Within ML-r2SCAN+U, Al₂Fe₂H₉O₃ [Cc] is found to have a CB1–CB2 separation within the CBM spin channel of 0.03 eV.

Within ML-r2SCAN+U, K2Rb2Na2GaCoF8 [C2] is found to have a CB1–CB2 separation within the CBM spin channel of 0.34 eV.

Within ML-r2SCAN meta-GGA, TiMn₄Cr₃Ge₄O₂₄ [P-1] is found to have a CB1–CB2 separation within the CBM spin channel of 0.11 eV.

Within ML-r2SCAN+U+rVV10, CsRbCo₂Br₈ [P-1] is found to have a CB1–CB2 separation within the CBM spin channel of 0.01 eV.

Ag₂RuO₄ [Pnma] was studied in ML-r2SCAN meta-GGA, where its CB1–CB2 separation within the CBM spin channel equals 0.00 eV.

Within ML-r2SCAN+rVV10, LiVH₂Cl₈ [P-1] is found to have a CB1–CB2 separation within the CBM spin channel of 0.07 eV.

Sn₂NiCoO₆ [P2₁/c] was studied in ML-r2SCAN+U, where its CB1–CB2 separation within the CBM spin channel equals 1.33 eV.

Within ML-r2SCAN meta-GGA, Co₃(C₄N₄)₂(NH)₂ [C2/m] is found to have a CB1–CB2 separation within the CBM spin channel of 0.04 eV.

Er₂Co(WO₄)₂(TeO₃)₂ [P-1] was studied in ML-r2SCAN+U, where its CB1–CB2 separation within the CBM spin channel equals 0.04 eV.

Mn₂FeTeO₆ [P-1] was studied in ML-r2SCAN+U, where its CB1–CB2 separation within the CBM spin channel equals 1.19 eV.

Within ML-r2SCAN+U, LiTi2Cu4Ag2O10 [R3] is found to have a CB1–CB2 separation within the CBM spin channel of 0.04 eV.

K₂MnSi₂O₆ [Pnnm] was studied in ML-r2SCAN+U, where its CB1–CB2 separation within the CBM spin channel equals 1.15 eV.

Cu₂MgGeSe₄ [P3₂21] was studied in ML-r2SCAN meta-GGA, where its CB1–CB2 separation within the CBM spin channel equals 0.54 eV.

CeYH2I4 [P-6m2] was studied in ML-r2SCAN+rVV10, where its CB1–CB2 separation within the CBM spin channel equals 0.03 eV.

Within ML-r2SCAN meta-GGA, Sr₂Pu₃O₈(TeO₃)₂ [P-1] is found to have a CB1–CB2 separation within the CBM spin channel of 0.04 eV.

CsDyNiWO₆ [P2₁] was studied in ML-r2SCAN+U, where its CB1–CB2 separation within the CBM spin channel equals 0.01 eV.

FeCo₂Sb₃F₁₈ [Pm] was studied in ML-r2SCAN+U, where its CB1–CB2 separation within the CBM spin channel equals 0.04 eV.

Sc2VO5 [C2/c] was studied in ML-r2SCAN+U, where its CB1–CB2 separation within the CBM spin channel equals 0.01 eV.

Rb₂La₂UTe₆ [C2/m] was studied in ML-r2SCAN+rVV10, where its CB1–CB2 separation within the CBM spin channel equals 0.06 eV.

Mg₁₄FePbS₁₆ [Pmmm] was studied in ML-r2SCAN+U, where its CB1–CB2 separation within the CBM spin channel equals 0.15 eV.

CeRuO4 [C2/c] was studied in ML-r2SCAN meta-GGA, where its CB1–CB2 separation within the CBM spin channel equals 0.02 eV.

LiCsVCl₆ [P-31c] was studied in ML-r2SCAN+U, where its CB1–CB2 separation within the CBM spin channel equals 0.00 eV.

Within ML-r2SCAN+U, Bi₂NiSnO₆ [P2₁/c] is found to have a CB1–CB2 separation within the CBM spin channel of 0.03 eV.

SnMo(AsO₄)₂ [C2/m] was studied in ML-r2SCAN+U, where its CB1–CB2 separation within the CBM spin channel equals 0.99 eV.